Predictions of a model fitted to DFT for real and hypothetical materials

Formula	Space group	System	Theory	Remark	Result
Sr-terminated SrHfO₃(101) covered by Pd(111)	-	-	ML-r2SCAN+rVV10 with HSE06 band edges	-	n-SBH 3.27 eV
ScLaSiO₅	R3̄m	-	ML-r2SCAN	-	static dielectric constant 20.2
PbAgBr₃	Cmcm	-	ML-HSE06	-	predicted bandgap energy 3.05 eV
Bi₃Sc	P6₃/mmc	(112̄0) face	ML-PBEsol	-	E_vac − E_F 4.09 eV
ScSbSe₃	Pnma	-	ML-r2SCAN+rVV10	-	predicted bandgap energy 1.30 eV
CaSi on O-terminated diamond(001)	-	-	ML-r2SCAN	-	interfacial energy γ -4.26 J/m^2
Sn₂Ca₃Li₆GeO₁₂	C2/c	(111̄) face, from the bulk band edges	ML-r2SCAN	-	ionization potential 5.57 eV
BiOCl monolayer/Sn(100) interface	-	-	ML-r2SCAN+rVV10	-	energy per unit area to separate the interface into unrelaxed slabs 0.27 J/m^2
Y₃NS₂	P3̄m1	neutral nitrogen vacancy (V(N)), N-rich chemical potentials	ML-r2SCAN	-	formation energy E_f 4.10 eV
amorphous Sn₀.₃₉In₀.₃₂Si₀.₂₃La₀.₀₆O₁.₈₁	-	-	ML-r2SCAN+rVV10	a learned potential made the glass	Young's modulus 101 GPa
AlPtNaO₄	Imma	-	an ML model of an optimally tuned hybrid with spin-orbit coupling	-	predicted bandgap energy 4.28 eV
Nb₂CuO₆	P4₂/mnm	-	ML-HSE06	-	electronic dielectric constant 5.47
CsGaP2	P21	-	ML-HSE06	-	predicted bandgap energy 2.07 eV
PbNa₂F₆	R3m	-	an ML model of an optimally tuned hybrid with spin-orbit coupling	-	predicted bandgap energy 7.84 eV
amorphous As₀.₄Te₀.₅₁Se₀.₀₉	-	-	ML-r2SCAN+D3	a learned potential made the glass	formation energy per atom (ΔE_f) 0.10 eV per atom
Sc3P2N	Immm	-	ML-r2SCAN	-	predicted bandgap energy 0.00 eV
Zn₂₁Ir₁₀Sm₄	C2/m	-	ML-r2SCAN	-	bare plasma frequency ω_pl 3.10 eV
Ti₂ThBa₉F₃₀	P6₃22	-	ML-r2SCAN	without LO-TO splitting	ω_max(Γ) 581 1/cm
Sr2PtTiO6	P21/c	-	ML-r2SCAN+U	-	predicted bandgap energy 1.46 eV
Zn₈Si	I4/mmm	(301) face	an ML model of the study of adsorption in HSE06+D4 (starting from r2SCAN+rVV10's structures)	-	energy of adsorption of CO from the D4-corrected HSE06 hybrid functional -0.35 eV
WP₂(010) [Cmc2₁] on MoTe₂(0001) [P6₃/mmc]	-	-	ML-r2SCAN+rVV10 with HSE06 band edges	this method failed a lab check	n-SBH 0.61 eV
Sn₂CdMg₄Li₄Se₁₁	P2₁	-	ML-r2SCAN+D4	-	shear modulus 13.8 GPa
ScMoSi62	R3m	-	ML-r2SCAN	-	hole effective mass m_h* 0.91 m_0
Al₀.₆₂₅Ga₀.₃₇₅As₀.₀₆₂₅Sb₀.₉₃₇₅–In₀.₁₂₅Ga₀.₈₇₅As₀.₃₁₂₅Sb₀.₆₈₇₅ heterointerface on a (110) GaSb substrate	-	-	ML-HSE06 with spin–orbit coupling	this method failed a lab check	conduction band offset ΔE_c (positive if lower in Al₀.₆₂₅Ga₀.₃₇₅As₀.₀₆₂₅Sb₀.₉₃₇₅) -0.89 eV
GaAlBa₂Te₅	Cmc2₁	-	ML-r2SCAN+rVV10	-	hole effective mass m_h* 0.87 m_0
InGaAs (In content 25%)–AlAs heterointerface on a (001) InAs substrate	-	-	ML-HSE06 with spin–orbit coupling	this method failed a lab check	valence band offset ΔE_v (positive if lower in AlAs) 0.46 eV
AgCa₂BeN	P4/mmm	-	ML-r2SCAN+rVV10	-	enthalpy of formation -0.61 eV per atom
BaSn₀.₂₅Ti₀.₇₅O₃–YGaO₃ heterointerface on a (001) SrTiO₃ substrate	-	-	an ML model of a dielectric-dependent hybrid with spin–orbit coupling	this method failed a lab check	valence band offset ΔE_v (positive if lower in YGaO₃) 0.18 eV
Zr₃Bi on top of amorphous Al₂O₃	-	-	ML-r2SCAN	a learned potential made the glass; this method failed a lab check	effective metal work function 3.72 eV
C₁₅H₁₈ClNO	P1̄	-	ML-r2SCAN+rVV10	-	predicted bandgap energy 3.40 eV
Mn₂Ac₃H₆Cl₃O₁₀	P2₁/m	oxygen vacancy (V(O))	ML-HSE06	further charges may be stable	transition level ε(+/0) measured from the VBM 1.86 eV
amorphous Ti72Si20Ta8 oxide	-	-	ML-r2SCAN+rVV10	a learned potential made the glass	formation energy per atom (E_form) -3.19 eV per atom